# Properties predicted by machine learning for materials that may not exist (not simulated directly)

PbTiO<sub>3</sub>–Ca<sub>0.5</sub>Pb<sub>0.5</sub>Hf<sub>0.25</sub>Ge<sub>0.75</sub>O<sub>3</sub> heterointerface on a (001) LSAT substrate
functional: an ML model of a dielectric-dependent hybrid + SOC
remark: this method failed a lab check
valence band offset of the first layer with respect to the second layer: 0.20 eV

LaAlO3/NaSbO3 on NaTa0.5Sb0.5O3(001)
functional: an ML model of a dielectric-dependent hybrid + SOC
remark: this method failed a lab check
valence band offset of the first layer with respect to the second layer: 0.86 eV

Pb<sub>0.5</sub>Sr<sub>0.5</sub>TiO<sub>3</sub>–Bi<sub>0.5</sub>La<sub>0.5</sub>InO<sub>3</sub> heterointerface on a (001) Sr<sub>0.5</sub>Pb<sub>0.5</sub>Zr<sub>0.25</sub>Hf<sub>0.75</sub>O<sub>3</sub> substrate
functional: an ML model of a dielectric-dependent hybrid + SOC
remark: this method failed a lab check
valence band offset of the first layer with respect to the second layer: 0.25 eV

β-In<sub>0.25</sub>Al<sub>0.75</sub>GaO<sub>3</sub>–β-Ga<sub>0.75</sub>Al<sub>1.25</sub>O<sub>3</sub> heterointerface on a (010) β-Al<sub>0.25</sub>Ga<sub>1.75</sub>O<sub>3</sub> substrate
functional: an ML model of a dielectric-dependent hybrid + SOC
remark: this method failed a lab check
valence band offset of the first layer with respect to the second layer: 0.09 eV

SrHf<sub>0.25</sub>Zr<sub>0.75</sub>O<sub>3</sub>–Na<sub>0.5</sub>K<sub>0.5</sub>TaO<sub>3</sub> heterointerface on a (001) SrZr<sub>0.25</sub>Hf<sub>0.75</sub>O<sub>3</sub> substrate
functional: an ML model of a dielectric-dependent hybrid + SOC
remark: this method failed a lab check
valence band offset of the first layer with respect to the second layer: -0.57 eV

β-In<sub>0.25</sub>Al<sub>0.75</sub>GaO<sub>3</sub>–β-Al<sub>1.25</sub>In<sub>0.25</sub>Ga<sub>0.5</sub>O<sub>3</sub> heterointerface on a (−201) β-Ga<sub>2</sub>O<sub>3</sub> substrate
functional: an ML model of a dielectric-dependent hybrid + SOC
remark: this method failed a lab check
valence band offset of the first layer with respect to the second layer: 0.17 eV

PbHfO<sub>3</sub>–SrZrO<sub>3</sub> heterointerface on a (001) SrTiO<sub>3</sub> substrate
functional: an ML model of a dielectric-dependent hybrid + SOC
remark: this method failed a lab check
valence band offset of the first layer with respect to the second layer: 1.27 eV

KTaO<sub>3</sub>–KSb<sub>0.5</sub>Nb<sub>0.5</sub>O<sub>3</sub> heterointerface on a (001) SrHfO<sub>3</sub> substrate
functional: an ML model of a dielectric-dependent hybrid + SOC
remark: this method failed a lab check
valence band offset of the first layer with respect to the second layer: 0.21 eV

KTa0.5Nb0.5O3/LaAl0.5Y0.5O3 on SrTiO3(001)
functional: an ML model of a dielectric-dependent hybrid + SOC
remark: this method failed a lab check
valence band offset of the first layer with respect to the second layer: 0.01 eV

β-Al0.25In0.5Ga1.25O3/β-In0.5Ga1.5O3 on β-Al0.5Ga1.5O3(010)
functional: an ML model of a dielectric-dependent hybrid + SOC
remark: this method failed a lab check
valence band offset of the first layer with respect to the second layer: 0.10 eV

Ca<sub>0.5</sub>Ba<sub>0.5</sub>GeO<sub>3</sub>–SrTi<sub>0.25</sub>Hf<sub>0.75</sub>O<sub>3</sub> heterointerface on a (001) LaInO<sub>3</sub> substrate
functional: an ML model of a dielectric-dependent hybrid + SOC
remark: this method failed a lab check
valence band offset of the first layer with respect to the second layer: 0.38 eV

β-AlGaO3/β-Al1.5In0.5O3 on β-Al0.5In0.5GaO3(001)
functional: an ML model of a dielectric-dependent hybrid + SOC
remark: this method failed a lab check
valence band offset of the first layer with respect to the second layer: 0.22 eV

β-Al<sub>0.5</sub>In<sub>0.25</sub>Ga<sub>1.25</sub>O<sub>3</sub>–β-Ga<sub>1.5</sub>Al<sub>0.5</sub>O<sub>3</sub> heterointerface on a (010) β-AlGaO<sub>3</sub> substrate
functional: an ML model of a dielectric-dependent hybrid + SOC
remark: this method failed a lab check
valence band offset of the first layer with respect to the second layer: 0.08 eV

PbTiO3/KNbO3 on K0.5Ag0.5Ta0.75Sb0.25O3(001)
functional: an ML model of a dielectric-dependent hybrid + SOC
remark: this method failed a lab check
valence band offset of the first layer with respect to the second layer: 0.99 eV

CaSnO<sub>3</sub>–KNb<sub>0.75</sub>Ta<sub>0.25</sub>O<sub>3</sub> heterointerface on a (001) KSbO<sub>3</sub> substrate
functional: an ML model of a dielectric-dependent hybrid + SOC
remark: this method failed a lab check
valence band offset of the first layer with respect to the second layer: -0.71 eV

Ca<sub>0.5</sub>Ba<sub>0.5</sub>HfO<sub>3</sub>–Pb<sub>0.5</sub>Sr<sub>0.5</sub>SnO<sub>3</sub> heterointerface on a (001) NdScO<sub>3</sub> substrate
functional: an ML model of a dielectric-dependent hybrid + SOC
remark: this method failed a lab check
valence band offset of the first layer with respect to the second layer: -0.94 eV

β-Al<sub>0.25</sub>In<sub>0.25</sub>Ga<sub>1.5</sub>O<sub>3</sub>–β-AlGaO<sub>3</sub> heterointerface on a (−201) β-Al<sub>1.5</sub>Ga<sub>0.5</sub>O<sub>3</sub> substrate
functional: an ML model of a dielectric-dependent hybrid + SOC
remark: this method failed a lab check
valence band offset of the first layer with respect to the second layer: 0.40 eV

β-Al<sub>0.25</sub>In<sub>0.5</sub>Ga<sub>1.25</sub>O<sub>3</sub>–β-Al<sub>0.75</sub>In<sub>0.5</sub>Ga<sub>0.75</sub>O<sub>3</sub> heterointerface on a (010) β-Ga<sub>2</sub>O<sub>3</sub> substrate
functional: an ML model of a dielectric-dependent hybrid + SOC
remark: this method failed a lab check
valence band offset of the first layer with respect to the second layer: 0.10 eV

SrTiO3/LaGa0.5In0.5O3 on LSAT(001)
functional: an ML model of a dielectric-dependent hybrid + SOC
remark: this method failed a lab check
valence band offset of the first layer with respect to the second layer: 0.27 eV

BaZrO<sub>3</sub>–BaTiO<sub>3</sub> heterointerface on a (001) LaScO<sub>3</sub> substrate
functional: an ML model of a dielectric-dependent hybrid + SOC
remark: this method failed a lab check
valence band offset of the first layer with respect to the second layer: -0.75 eV

CaTiO<sub>3</sub>–SrTiO<sub>3</sub> heterointerface on a (001) KNbO<sub>3</sub> substrate
functional: an ML model of a dielectric-dependent hybrid + SOC
remark: this method failed a lab check
valence band offset of the first layer with respect to the second layer: -0.18 eV

CaGe<sub>0.5</sub>Zr<sub>0.5</sub>O<sub>3</sub>–AgNbO<sub>3</sub> heterointerface on a (001) Sr<sub>0.5</sub>Pb<sub>0.5</sub>Zr<sub>0.25</sub>Ge<sub>0.75</sub>O<sub>3</sub> substrate
functional: an ML model of a dielectric-dependent hybrid + SOC
remark: this method failed a lab check
valence band offset of the first layer with respect to the second layer: -1.43 eV

β-AlIn0.5Ga0.5O3/β-Al0.5Ga1.5O3 on β-Al0.25In0.25Ga1.5O3(001)
functional: an ML model of a dielectric-dependent hybrid + SOC
remark: this method failed a lab check
valence band offset of the first layer with respect to the second layer: -0.05 eV

YIn<sub>0.75</sub>Al<sub>0.25</sub>O<sub>3</sub>–KNb<sub>0.25</sub>Ta<sub>0.75</sub>O<sub>3</sub> heterointerface on a (001) LaAl<sub>0.75</sub>Y<sub>0.25</sub>O<sub>3</sub> substrate
functional: an ML model of a dielectric-dependent hybrid + SOC
remark: this method failed a lab check
valence band offset of the first layer with respect to the second layer: 0.20 eV